ML-r2SCAN+rVV10 gives Ti$_3$AlC(100)/SrSi$_6$N$_8$(010) (remark: this method failed a lab check) a work of separation of 2.75 J m⁻².

ML-r2SCAN+rVV10 gives In(101)/NiSi(011) (remark: this method failed a lab check) a work of separation of 1.84 J m⁻².